Surrogate-model predictions

Nb21S8(110) [I4/m]/Tm(10-10) [P63/mmc] interface; surrogate r2SCAN+rVV10; separation work: 3.18 J m⁻²
Ga(010) on SiC(10−10) (4H structure); surrogate r2SCAN+rVV10 (remark: this method failed its lab check); ideal work of separation (W_sep): 2.88 J m⁻²
Be(10-10) [P63/mmc]/PdCoO2(01-15) [R-3m] interface; surrogate r2SCAN+rVV10; separation work: 4.25 J m⁻²
In(110) [I4/mmm]/Ti3AlC(100) [Pm-3m] interface; surrogate r2SCAN+rVV10; separation work: 2.05 J m⁻²
Sb2Se3(100) [Pnma]/Sr2Nb2O7(010) [Cmc21] interface; surrogate r2SCAN+rVV10; separation work: 0.26 J m⁻²
P4/mmm TaRu(110) on I41/amd Sn(100); surrogate r2SCAN+rVV10; separation work: 2.85 J m⁻²
Ti2AlC(0001) [P63/mmc]/CaBr2(010) [Pnnm] interface; surrogate r2SCAN+rVV10 (remark: this method failed a lab check: work of separation); separation work: 1.02 J m⁻²
WN(10-10) [P-6m2]/Y4C5(010) [Pbam] interface; surrogate r2SCAN+rVV10; separation work: 2.06 J m⁻²
LaSn3(110) [Pm-3m]/Nb3S4(10-10) [P63/m] interface; surrogate r2SCAN+rVV10; separation work: 1.74 J m⁻²
PtCoO2(0001) [R-3m]/MnPd(001) [P4/mmm] interface; surrogate r2SCAN+rVV10; separation work: 5.45 J m⁻²
VN(100) [Fm-3m]/HoMg(100) [Pm-3m] interface; surrogate r2SCAN+rVV10; separation work: 2.59 J m⁻²
TiAl(110) [P4/mmm]/Sr2GeSe4(010) [Ama2] interface; surrogate r2SCAN+rVV10 (remark: this method failed a lab check: work of separation); separation work: 1.09 J m⁻²
Pm-3m LuPd(110) on F-43m ZnS(110); surrogate r2SCAN+rVV10 (remark: this method failed a lab check: work of separation); separation work: 1.63 J m⁻²
Pt(001)/LaGaO3(010) interface; surrogate r2SCAN+rVV10 (remark: this method failed a lab check: a work of adhesion's change between two substrates); ideal work of separation (W_sep): 2.19 J m⁻²
YAg(111) [Pm-3m]/LuMg(100) [Pm-3m] interface; surrogate r2SCAN+rVV10; separation work: 2.39 J m⁻²
Ti2Se(100) [Pnnm]/Ta(110) [Im-3m] interface; surrogate r2SCAN+rVV10; separation work: 3.85 J m⁻²
Zr2InN(0001) [P63/mmc]/CuAl(001) [C2/m] interface; surrogate r2SCAN+rVV10; separation work: 3.81 J m⁻²
IrO2(100) [P42/mnm]/CdSe(110) [F-43m] interface; surrogate r2SCAN+rVV10 (remark: this method failed a lab check: work of separation); separation work: 1.22 J m⁻²
ZrPtGe(100) [Pnma]/LaAlO3(01-12) [R-3c] interface; surrogate r2SCAN+rVV10 (remark: this method failed a lab check: work of separation); separation work: 2.08 J m⁻²
I4/mcm W5Si3(110) on Pm-3m ThTe(110); surrogate r2SCAN+rVV10; separation work: 2.51 J m⁻²
Ta(100) [Im-3m]/HfGeO4(103) [I41/a] interface; surrogate r2SCAN+rVV10 (remark: this method failed a lab check: work of separation); separation work: 3.6 J m⁻²
Pbcm CaNb2O4(100) on I-42d CdSnP2(100); surrogate r2SCAN+rVV10; separation work: 1.23 J m⁻²
Cr(110) [Im-3m]/KrF2(101) [I4/mmm] interface; surrogate r2SCAN+rVV10 (remark: this method failed a lab check: work of separation); separation work: 9.31 J m⁻²
MgAu(110) [Pm-3m]/YSi2(103) [I41/amd] interface; surrogate r2SCAN+rVV10; separation work: 1.57 J m⁻²
Cr2AlC(10-10) [P63/mmc]/Ge(110) [Fd-3m] interface; surrogate r2SCAN+rVV10 (remark: this method failed a lab check: work of separation); separation work: 1.75 J m⁻²
TaAs2(10-1) [C2/m]/SrMg(100) [Pm-3m] interface; surrogate r2SCAN+rVV10; separation work: 2.03 J m⁻²
P4/nmm TmOI(001) on Cmcm Gd3NbO7(010); surrogate r2SCAN+rVV10; separation work: 0.43 J m⁻²
Mo3B2(110) [P4/mbm]/Ag5SbS4(010) [Cmc21] interface; surrogate r2SCAN+rVV10 (remark: this method failed a lab check: work of separation); separation work: 3.17 J m⁻²
Pmmn Ag3Sn(100) on P63/mmc NiSb(10-10); surrogate r2SCAN+rVV10; separation work: 1.31 J m⁻²
Sr(001)/LiGaO2(100) interface; surrogate r2SCAN+rVV10 (remark: this method failed a lab check: a work of adhesion's change between two substrates); ideal work of separation (W_sep): 2.23 J m⁻²
TaRu(110) [P4/mmm]/NiGe(011) [Pnma] interface; surrogate r2SCAN+rVV10; separation work: 3.74 J m⁻²
Pm-3m Ni3Ge(111) on I4/mmm MoSi2(101); surrogate r2SCAN+rVV10; separation work: 3.87 J m⁻²